Crystal  Symmetry  Case  Functional  Remark  Result
amorphous Ta56Cu19Zn15Al10 oxide  -  -  ML-r2SCAN with HSE06's shift  a learned potential made the glass; this method failed a lab check  estimated Tauc bandgap Eg 4.42 eV
π-TbBO₃  C2/c, monoclinic  (10-2) surface plane  ML-r2SCAN+U  -  surface energy γ 1.01 J/m²
YScAuAl  F-43m, cubic  -  ML-DFT (r2SCAN)  -  estimated band-gap energy 0.00 eV
LiHgTaS₄  Im-3m, cubic  -  ML-r2SCAN+rVV10  without LO-TO splitting  top zone-centre optical mode 411 cm-1
a-SiO₂/a-HfO₂ interface with Mo–W oxide interlayer (cation ratio 50:50)  -  -  ML-DFT (r2SCAN)  a learned potential made the glass; this method failed a lab check; the HfO2 is largely crystalline  shift in threshold voltage -0.217 V
Ni₃Ti/a-SiO₂ interface  -  -  ML-DFT (r2SCAN)  a learned potential made the glass; this method failed a lab check  effective work function (EWF) 4.19 eV
PbSi3 on amorphous ZrO2  -  -  ML-DFT (r2SCAN)  a learned potential made the glass; this method failed a lab check  effective work function (EWF) 4.08 eV
Sb  R-3m, rhombohedral  dilute Mn impurity  ML-r2SCAN+rVV10  -  solution enthalpy referenced to the pure solute element 0.63 eV